Estimates for ideal, clean interfaces

LaZn5(0001)/RuTe2(111) was studied in ML-r²SCAN+rVV10 (remark: this method failed a lab check: work of separation), where its work of separation equals 1.96 J/m^2.

BiO2(100)/CaO(100) was studied in ML-r²SCAN+rVV10, where its work of separation equals 0.54 J/m^2.

the Nb(110)/MgB2(10−11) interface was studied in ML-r²SCAN+rVV10 (remark: this method has passed no lab check, and failed one on pairs that react), where its work of separation equals 3.74 J/m^2.

Nb3Te(110)/Ti2GaC(0001) was studied in ML-r²SCAN+rVV10, where its work of separation equals 3.94 J/m^2.